ordered FeSn0.5Ge0.5 [#129] was studied in ML-r2SCAN, where its interband ε2 (0.75 eV) equals 44.5.
Within ML-r2SCAN, Ag6ZnGa [P4/mmm] is found to have an interband ε2 (0.75 eV) of 37.9.
Within ML-r2SCAN, SnGaFe14 [#38] is found to have an interband ε2 (0.75 eV) of 45.7.
SnAu2Zn [P63/mmc] was studied in ML-r2SCAN, where its interband ε2 (0.75 eV) equals 53.
Bi2InRb [#15] was studied in ML-r2SCAN+rVV10, where its interband ε2 (0.75 eV) equals 7.3.
Within ML-r2SCAN, Ca2Ir3Si [Ibam] is found to have an interband ε2 (0.75 eV) of 50.0.
Within ML-r2SCAN, W4Mo8V3 [#87] is found to have an interband ε2 (0.75 eV) of 34.5.
Cr2Mn3Ga [P4/mmm] was studied in ML-r2SCAN, where its interband ε2 (0.75 eV) equals 26.1.
Within ML-r2SCAN, Pt28IrCo3Ga21Al7Ba14 [#115] is found to have an interband ε2 (0.75 eV) of 47.0.
Within ML-r2SCAN, AlPdY [#189] is found to have an interband ε2 (0.75 eV) of 42.2.
Within ML-r2SCAN, MgAu5Sb [P4/mmm] is found to have an interband ε2 (0.75 eV) of 57.
Within ML-r2SCAN, NbMg3Tm4 [#123] is found to have an interband ε2 (0.75 eV) of 45.8.